A fitted model's guesses for materials that may not exist:

1. Pt3PdZr4 (space group No. 6): ML-r²SCAN ρ(300 K) 45.5 micro-ohm cm
2. ZrRhZn (space group P-62m): ML-r²SCAN ω_p 3.24 eV
3. Zn3HgS4 (space group No. 215), V_Zn migration, ion charge: 2, path: the easiest: ML-HSE06 on a learned potential's paths activation energy for migration 1.26 eV
4. C10H15N5O4 (space group No. 4): ML-r²SCAN r2SCAN electronic dielectric constant 2.64
5. amorphous Ta21.1Sc4.9Si3.1Zr1.5O69.4: ML-r2SCAN with HSE06's shift (remark: a learned potential made the glass; this method failed a lab check) estimated Tauc gap 4.81 eV
6. CdNa2GeS4 (space group No. 82): ML-r2SCAN+rVV10 effective mass of a hole (m*_h) 1.30 m0
7. PtAg14Sn (space group Amm2): ML-r²SCAN formation energy 0.00 eV atom⁻¹
8. In0.625Al0.375As/In0.5Al0.5As0.0625P0.9375 heterojunction grown on In0.5625Al0.4375P(001): ML-HSE06 + SOC (remark: this method failed a lab check) band offset VBM(In0.625Al0.375As) − VBM(In0.5Al0.5As0.0625P0.9375) 0.70 eV
9. Fe3Cd on amorphous Al2O3: ML-r²SCAN (remark: a learned potential made the glass) work of adhesion W_ad for rigid separation 0.65 J m⁻²
10. Ca2La3In2Ge2Pt3 (space group No. 160): ML-r²SCAN estimated electronic band gap 0.00 eV
11. Ga2KS4 (space group No. 11): ML-r²SCAN estimated electronic band gap 0.98 eV
12. NbBaSbO6 (space group No. 163), Pr replacing Ba (Pr_Ba): ML-r2SCAN with HSE06 band edges (remark: further charges may be stable; 4f levels left out) trap level E_t − E_v (0/−) 3.96 eV
13. TaN(10-10) (P-6m2) on CuSbS2(001): ML-r2SCAN+rVV10 with HSE06 band edges (remark: this method failed a lab check) Schottky barrier Φ_n 0.90 eV
14. Co2CrP (space group P63/mmc): ML-r²SCAN B_0 190 GPa
15. MgS0.8125Se0.0625Te0.125/AlAs0.1875P0.8125 heterojunction grown on GaAs(110): ML-HSE06 + SOC (remark: this method failed a lab check) band offset CBM(AlAs0.1875P0.8125) − CBM(MgS0.8125Se0.0625Te0.125) -0.44 eV
16. monolayer InSe on Hf(0001): ML-r2SCAN+rVV10 with HSE06 band edges (remark: this method failed a lab check) Schottky barrier Φ_n 0.98 eV